Q: What does ML-r²SCAN give for the (331) surface of Ta6Co7Ge16 [Fm-3m]?
A: The surface energy γ is 1.4 J/m².

Q: What does ML-r²SCAN give for the (100) surface plane of ordered Ca0.5Sr0.5O [I41/amd]?
A: The surface energy γ is 0.6 J/m².

Q: What does ML-r²SCAN give for the (111) surface plane of GaSb [Fm-3m]?
A: The surface energy γ is 0.3 J/m².

Q: What does ML-r²SCAN give for the (010) surface of Ni5Rh6Pt [Cmmm]?
A: The surface energy γ is 2.3 J/m².

Q: What does ML-r²SCAN give for the (010) surface plane of Li2Ta5Ru3Ir3Al2Sb3 [Imm2]?
A: The surface energy γ is 2.0 J/m².

Task: estimate the ML-r²SCAN result for the (601) surface plane of Pd5PtBi2 [Pbam].
Answer: surface energy γ 0.9 J/m²

Task: estimate the ML-r²SCAN result for the (112) surface plane of Ca5Na3 [I4/mcm].
Answer: surface energy γ 0.4 J/m²

Task: estimate the ML-r2SCAN+rVV10 result for the (130) surface plane of RhScAu [Cmcm].
Answer: surface energy γ 1.7 J/m²

Q: What does ML-r2SCAN+rVV10 give for the (10-12) surface plane of Ca3Se2O [P63/mmc]?
A: The surface energy γ is 0.9 J/m².

Task: estimate the ML-r²SCAN result for the (109) surface plane of Sc4TiRu5 [P4/mmm].
Answer: surface energy γ 2.2 J/m²

Task: estimate the ML-r²SCAN result for the (010) surface of Pr3Cu4Sn4 [Immm].
Answer: surface energy γ 1.2 J/m²

Q: What does ML-r2SCAN+rVV10 give for the (103) surface plane of CaCs2O2 [I41/amd]?
A: The surface energy γ is 0.4 J/m².